Output of a DFT surrogate for real and hypothetical materials (not simulated directly).

Q: What does ML-r²SCAN+U give for monoclinic BaTiF$_5$ (C2/c) (remark: without LO-TO splitting)?
A: The maximum zone-center phonon frequency (no LO-TO splitting) is 580 cm^-1.

Q: What does ML-r²SCAN+rVV10 give for Si3SnGe2As6 (Cm) (remark: without LO-TO splitting)?
A: The maximum zone-center phonon frequency (no LO-TO splitting) is 469 cm^-1.

Q: What does ML-r2SCAN give for cubic Sr$_2$PtHfO$_6$ (Fm-3m) (remark: without LO-TO splitting)?
A: The maximum zone-center phonon frequency (no LO-TO splitting) is 847 cm^-1.

Task: estimate the ML-r²SCAN+U result for monoclinic RbAl$_3$O$_8$ (C2/m) (remark: without LO-TO splitting).
Answer: maximum zone-center phonon frequency (no LO-TO splitting) 1176 cm^-1

Task: estimate the ML-r2SCAN result for Y5O(PO4)3 (P63/m) (remark: without LO-TO splitting).
Answer: maximum zone-center phonon frequency (no LO-TO splitting) 1088 cm^-1

Task: estimate the ML-r²SCANh result for Ra3SrZr8O20 (Cc) (remark: without LO-TO splitting).
Answer: maximum zone-center phonon frequency (no LO-TO splitting) 796 cm^-1

Task: estimate the ML-r²SCAN+rVV10 result for In2GeSe5 (P-421m) (remark: without LO-TO splitting).
Answer: maximum zone-center phonon frequency (no LO-TO splitting) 295 cm^-1

Task: estimate the ML-r²SCAN+rVV10 result for monoclinic Ba$_3$Ge$_2$B$_2$ (P2$_1$/m) (remark: without LO-TO splitting).
Answer: maximum zone-center phonon frequency (no LO-TO splitting) 1124 cm^-1

Q: What does ML-r2SCAN give for MgCo2Se4 (Fd-3m) (remark: without LO-TO splitting)?
A: The maximum zone-center phonon frequency (no LO-TO splitting) is 324 cm^-1.

Task: estimate the ML-r2SCAN result for cubic CoH$_3$ (P-43n) (remark: without LO-TO splitting).
Answer: maximum zone-center phonon frequency (no LO-TO splitting) 1946 cm^-1

Q: What does ML-r2SCAN give for triclinic AgPtF$_6$ (P-1) (remark: without LO-TO splitting)?
A: The maximum zone-center phonon frequency (no LO-TO splitting) is 604 cm^-1.

Task: estimate the ML-r²SCAN+U result for trigonal Ba$_3$Dy$_6$Mg$_3$Cu$_4$Pd$_2$O$_{19}$ (P3m1) (remark: without LO-TO splitting).
Answer: maximum zone-center phonon frequency (no LO-TO splitting) 715 cm^-1